Estimated by a model fitted to DFT

surrogate r2SCAN+rVV10 run on Dy(0001) (P63/mmc) on a Ti3AlC2(0001) (P63/mmc) substrate finished: work of separation (WoS) = 3.14 J m-2
surrogate r2SCAN+rVV10 run on Ta5N6(0001) (P63/mcm) on a CdTe(110) (F-43m) substrate (remark: this method failed a lab check: work of separation) finished: work of separation (WoS) = 1.52 J m-2
surrogate r2SCAN+rVV10 run on Fd-3m LuIr2(111) on R-3m GaGeTe(0001) (remark: this method failed a lab check: work of separation) finished: work of separation (WoS) = 1.33 J m-2
surrogate r2SCAN+rVV10 run on TaB(010) (Cmcm) on a SrMg2Sb2(10-11) (P-3m1) substrate (remark: this method failed a lab check: work of separation) finished: work of separation (WoS) = 1.91 J m-2
surrogate r2SCAN+rVV10 run on Cs2PtCl6(111) (Fm-3m) on a CsO(010) (Immm) substrate finished: work of separation (WoS) = 0.5 J m-2
surrogate r2SCAN+rVV10 run on ThN(100) (Fm-3m) on a Mo3Te4(10-11) (R-3) substrate finished: work of separation (WoS) = 1.82 J m-2
surrogate r2SCAN+rVV10 run on CuAu(101)/Al2O3(01−12) (corundum type) stack (remark: this method failed a lab check: a work of adhesion's change between two substrates) finished: interfacial cleavage energy = 0.93 J m-2
surrogate r2SCAN+rVV10 run on Mg(0001)/TaN(110) (rock salt type) stack (remark: this method has passed no lab check, and failed one on pairs that react) finished: interfacial cleavage energy = 2.49 J m-2
surrogate r2SCAN+rVV10 run on Cmcm HfGe2(001) on P-6m2 WC(11-20) finished: work of separation (WoS) = 3.34 J m-2
surrogate r2SCAN+rVV10 run on Pr2O2Te(101) (I4/mmm) on a CuInO2(01-12) (R-3m) substrate finished: work of separation (WoS) = 0.98 J m-2
surrogate r2SCAN+rVV10 run on Fm-3m Cu(110) on P-62m CaAgAs(10-10) (remark: this method failed a lab check: work of separation) finished: work of separation (WoS) = 2.31 J m-2
surrogate r2SCAN+rVV10 run on MoTe2(0001) (P63/mmc) on a K2Se(111) (Fm-3m) substrate finished: work of separation (WoS) = 0.24 J m-2
surrogate r2SCAN+rVV10 run on IrO2(110) (P42/mnm) on an In4Sn3O12(01-1) (P-1) substrate (remark: this method failed a lab check: work of separation) finished: work of separation (WoS) = 2.07 J m-2
surrogate r2SCAN+rVV10 run on Dy(0001) (P63/mmc) on a Sb(01-15) (R-3m) substrate finished: work of separation (WoS) = 1.95 J m-2
surrogate r2SCAN+rVV10 run on R-3m Bi(01-12) on Pm-3m NdCd(111) finished: work of separation (WoS) = 1.7 J m-2
surrogate r2SCAN+rVV10 run on BaMoO3(110) (Pm-3m) on a ThNi2(10-10) (P6/mmm) substrate finished: work of separation (WoS) = 2.31 J m-2
surrogate r2SCAN+rVV10 run on PbF4(001) (I4/mmm) on a CdUO4(010) (Cmmm) substrate finished: work of separation (WoS) = 0.47 J m-2
surrogate r2SCAN+rVV10 run on CuRhO2(11-20) (R-3m) on a CuInO2(01-12) (R-3m) substrate finished: work of separation (WoS) = 1.3 J m-2
surrogate r2SCAN+rVV10 run on RuO2(110) (P42/mnm) on a Mo3Al2C(100) (P4132) substrate finished: work of separation (WoS) = 3.6 J m-2
surrogate r2SCAN+rVV10 run on Nb5Ge3(101) (I4/mcm) on a Pt2Ge(11-21) (P-62m) substrate finished: work of separation (WoS) = 3.84 J m-2
surrogate r2SCAN+rVV10 run on Be(0001)/Al-terminated 211 MAX-type V2AlC(0001) stack (remark: this method has passed no lab check, and failed one on pairs that react) finished: interfacial cleavage energy = 2.58 J m-2
surrogate r2SCAN+rVV10 run on F-43m LiZnP(110) on F-43m InSb(110) finished: work of separation (WoS) = 0.51 J m-2
surrogate r2SCAN+rVV10 run on HoTe(100) (Fm-3m) on a Ti2GaC(0001) (P63/mmc) substrate finished: work of separation (WoS) = 2.35 J m-2
surrogate r2SCAN+rVV10 run on NbRu(111) (P4/mmm) on a Pt2Si(112) (I4/mmm) substrate finished: work of separation (WoS) = 4.12 J m-2